1. Mo3BN5 (space group P1), (001) surface: ML-DFT-r2SCAN work function 4.8 eV
2. CaPb₃/3C-SiC(110): ML-DFT-r2SCAN interface energy 2.1 J/m²
3. Rb₄OsCl₆ (space group R3̄c, No. 167): ML-DFT-r2SCAN bulk modulus 18 GPa
4. amorphous Te-Ge-Si (18 at.% Ge and 10 at.% Si, balance Te): an ML model of a learned potential density 5.0 g/cm³
5. Cs₉Bi₈As₃O₂₅ (space group P6₃, No. 173): ML-DFT-HSE06 estimated band gap 3.3 eV
6. NbTi/a-ZrO₂, with 2 interfacial O atoms per nm²: ML-DFT-r2SCAN (remark: a learned potential made the glass; this method failed a lab check) effective work function 3.7 eV
7. Bi (space group R3̄m, No. 166), dilute-limit Ir incorporation: ML-r2SCAN+rVV10 heat of solution from its element 1.9 eV
8. YPtSb (space group P63/mmc), (10-14) surface: an ML model of the study of adsorption in HSE06+D4 (starting from r2SCAN's structures) adsorption energy of O by HSE06+D4 -1.4 eV
9. Sr₈GeN₄ (space group C2/m, No. 12): ML-r2SCAN+rVV10 estimated band gap 0.0 eV
10. amorphous Se-Si-Ge-S (27 at.% Si, 18 at.% Ge and 16 at.% S, balance Se): ML-r2SCAN+rVV10 (remark: a learned potential made the glass) density 3.4 g/cm³
11. TlScOS (space group P4/nmm, No. 129): ML-DFT-r2SCAN mean electron effective mass 0.5 electron masses
12. ScPd/GaAs(001): ML-r2SCAN with HSE06 band edges (remark: this method failed a lab check) electron barrier 0.4 eV
13. Ti₂Ag₅Ga₃ (space group Cmc2₁, No. 36), (130)-oriented surface: ML-DFT-r2SCAN surface energy 1.2 J/m²
14. Na3Cu2Bi3O4F8 (space group Cmcm): ML-DFT-r2SCAN (remark: without LO-TO splitting) highest zone-center phonon frequency 651 cm⁻¹
15. amorphous gallium tin tungsten oxide (Sn/(Ga+Sn+W) = 0.2, W/(Ga+Sn+W) = 0.12): ML-r2SCAN+rVV10 (remark: a learned potential made the glass) density 5.8 g/cm³
16. amorphous SiO₂/HfO₂ with a mixed-oxide dipole layer (75% Eu, 25% Li): ML-DFT-r2SCAN (remark: a learned potential made the glass; this method failed a lab check; the HfO2 is largely crystalline) threshold shift -0.58 V